Estimates for ideal, clean interfaces

Compound & Method & Remark & Result \\
\hline
AgMg(110) on SrF2(110) (fluorite structure) & estimated r2SCAN+rVV10 & this method failed a lab check: a work of adhesion's change between two substrates & reversible work per unit area to separate the interface into two free surfaces 0.54 J/m^2 \\
P212121 As2O5(100) on I41/a BaMoO4(001) & estimated r2SCAN+rVV10 & - & work per unit area to separate the interface into two free surfaces 0.67 J/m^2 \\
I4/mcm Ta5Si3(110) on I41/a HfGeO4(001) & estimated r2SCAN+rVV10 & this method failed a lab check: work of separation & work per unit area to separate the interface into two free surfaces 2.47 J/m^2 \\
cubic GeTe (110)/CdGeAs$_2$ (101) junction & estimated r2SCAN+rVV10 & - & work per unit area to separate the interface into two free surfaces 0.46 J/m^2 \\
Co$_2$MnSi (111)/PrB$_6$ (111) junction & estimated r2SCAN+rVV10 & - & work per unit area to separate the interface into two free surfaces 3.07 J/m^2 \\
Al$_3$Sc (111)/corundum-type Al$_2$O$_3$ (01−12) interface & estimated r2SCAN+rVV10 & this method failed a lab check: a work of adhesion's change between two substrates & reversible work per unit area to separate the interface into two free surfaces 1.28 J/m^2 \\
ZrIr$_3$ (100)/ZrRu (111) junction & estimated r2SCAN+rVV10 & - & work per unit area to separate the interface into two free surfaces 5.15 J/m^2 \\
Mo$_3$Si (111)/Fe (100) junction & estimated r2SCAN+rVV10 & - & work per unit area to separate the interface into two free surfaces 4.17 J/m^2 \\